Crystal & Symmetry & Theory & Result \\
\hline
rhombohedral Co12P5 & R32 & ML-DFT-r2SCAN & volume dependence of the magnetic moment, ∂ln m/∂ln V 1.69 \\
monoclinic LaHfScO3 & P21/m & ML-DFT-r2SCAN & optical reflectivity R at 450 nm 29.5 % \\